Estimates for ideal, clean interfaces

## P4/nmm TaMoN(001) on P63/mmc Zr(10-11)
ML-r2SCAN+rVV10 results
work of separation W_sep: 3.44 J/m^2

## NbIr3 (100) deposited on Zr3Te (110)
ML-r2SCAN+rVV10 results
work of separation W_sep: 5.85 J/m^2

## NbRu (111) deposited on ScB2 (10-11)
ML-r2SCAN+rVV10 results
work of separation W_sep: 3.82 J/m^2

## Zr5Te6 (10-10) deposited on Cu3AsS4 (010)
ML-r2SCAN+rVV10 results
remark: this method failed a lab check: work of separation
work of separation W_sep: 0.99 J/m^2